Estimates from a network trained on simulations for materials that may not exist (not first-principles results).

## Zr-Cu-Au compound ZrCuAu2 (Cmcm)
ML-DFT (r2SCAN) results
net magnetic moment μ: 0.000 Bohr magnetons per atom